Estimates, from a fitted model

For each compound: ML-estimated band gap [eV]; ML-estimated α_L [10⁻⁶/K]; ML-estimated formation enthalpy [eV/atom]
KS15 is 2.46 31.4 -0.17
Al1.26Bi0.74O3 is 3.18 8.2 -2.6
PbK2ZrSe4 is 1.42 19.5 -1.3
BaTeMo1.75W0.25O9 is 3.08 12.5 -2.1
Nb1.8Ta0.2Bi2PbO9 (No. 36) is 3.16 8.1 -2.1
Ag2MgSiTe4 is 1.77 7.4 -0.35
AlMn2RbI2O3 (No. 155) is 4.26 16.5 -2.0
Sr2Ge0.7Sn0.3O4 is 4.51 10.8 -2.8
Ga0.45Hg0.4Sb0.6Te0.55 is 0.73 11.1 -0.23
Na2CdSe2O6 is 4.70 23.8 -1.4
MoGa2N4 is 2.56 6.3 -0.40
In0.9Y1.1CdSe4 is 1.83 8.2 -1.3
InP0.8Sb0.2 is 0.91 4.8 -0.29
FeHfS3 (No. 148) is 1.00 10.5 -1.3
VMn6KSb6Te18 is 0.32 16.4 -0.34
GeS0.54Se0.46 is 1.36 13.6 -0.33
CuGeAsS is 1.23 9.1 -0.25
Sr1.09La0.91FeSbO6 is 1.87 9.1 -2.6
Bi2S0.98W0.02O6 is 3.34 10.7 -1.5
SnSr2Se4 is 1.85 14.2 -1.5
Na4CsSe3 is 2.46 31.1 -1.2
PIrCl9 is 1.98 30.4 -0.67
Cs3.8K0.2Cu3Bi9S17 is 0.65 17.8 -0.58
Co2CdTeS3 is 0.86 10.6 -0.50
Cd0.99Zn0.01S is 2.45 3.6 -0.78
Eu2NaKAs2O9 is 3.09 11.8 -2.5
SnCd2S4 is 2.17 10.1 -0.66
SiSe4Hg2 is 1.61 9.9 -0.38
Rb3In3Te6RuS2 is 1.18 22.3 -0.72
Rb2CeP2O8 is 2.52 14.1 -2.9
Li2Be4Fe4O11 is 2.21 9.5 -2.3
AgAlSr4Se6 is 2.63 14.4 -1.7